Approximate values from a learned model for known or invented materials:

ML-r2SCAN meta-GGA run on tetragonal Ta2IrW2Au2 (P4/m) finished: lowest bare plasma energy over all polarisations = 2.8 eV
ML-r2SCAN meta-GGA run on Pt3Zn2Te (I4/mmm) finished: lowest bare plasma energy over all polarisations = 3.9 eV
ML-r2SCAN meta-GGA run on ThRu4B4 (I41/acd) finished: lowest bare plasma energy over all polarisations = 1.1 eV
ML-r2SCAN meta-GGA run on tetragonal PtTi2Ir9 (P4/mmm) finished: lowest bare plasma energy over all polarisations = 4.3 eV